Please note that all values here are machine-learned estimates of the indicated method's results, not actual calculations or measurements. Some random noise has been added.

The ML-predicted r2SCAN meta-GGA number for the impurity-modified work of separation of Sn(100) on β-YF3-structured YF<sub>3</sub>(010) with Mn at 1.25 monolayer coverage between them (remark: not checked against measurements) is about 0.7 J m⁻².
In ML-predicted HSE06 hybrid DFT, the binding energy (positive if they attract) (between neutral defects) associated with a complex of substitutional niobium and a nickel interstitial (Nb_Si–Ni_i) in elemental silicon-I is 0.97 eV.
Result for Cl at an interstitial site attached to a cluster of one Sb substituted next to a vacancy in Ge, ML-predicted HSE06 hybrid DFT level, sequential binding energy (energy with which the preformed neutral cluster holds one further neutral interstitial): 2.6 eV.
Q: What is the ML-predicted HSE06 hybrid DFT E_bind for neutral pair from neutral constituents (positive if bound) for the vacancy–W complex (V_Ga–W_Ga) in 3C-GaP? A: 0.8 eV.
For Ba(110) on Zr-terminated aluminium diboride-structured ZrB<sub>2</sub>(0001) with 12.5 atoms of O per square nanometre trapped beneath the film (remark: not checked against measurements), ML-predicted r2SCAN meta-GGA gives the work of separation after relaxation as 2.0 J m⁻².
We report the ML-predicted r2SCAN meta-GGA relaxed separation work (lower of the values for leaving the impurity on the film or on the substrate) for a film of Re(0001) on Pb-terminated tetragonal perovskite-structured PbTiO<sub>3</sub>(100) with an amount of Cr equivalent to 3/4 ML at the interface (remark: not checked against measurements) as 2.4 J m⁻².
For the Mn interstitial at the PdIn/Ge(100) interface (remark: an idealized interface), the segregation energy per dopant atom at the ML-predicted r2SCAN meta-GGA level of theory is about -2.43 eV.
Using ML-predicted HSE06 hybrid DFT, we find that the binding energy (positive if they attract) (between neutral defects) for O$_\text{i}$-Ni$_\text{B}$ in cubic boron monoarsenide is 0.5 eV.
The segregation energy (energy change on moving the dopant from inside the semiconductor to its most stable interface site) that ML-predicted r2SCAN meta-GGA assigns to Sr (fcc) on Si(111) with interstitial Nb at the interface (remark: an idealized interface) is -0.4 eV.
For the complex formed when an interstitial Hf atom joins a vacant site bordered by one Ga in substitutional positions in diamond cubic Si (Fd-3m), ML-predicted HSE06 hybrid DFT gives the sequential binding energy (energy with which the preformed neutral cluster holds one further neutral interstitial) as 3.22 eV.
For Be on a host lattice site at an interface site in the NiSi<sub>2</sub> (fluorite type)/Ge(100) stack (remark: an idealized interface), the ML-predicted r2SCAN meta-GGA minimum segregation energy (interface minus semiconductor interior, at the most favourable site) is -1.6 eV.
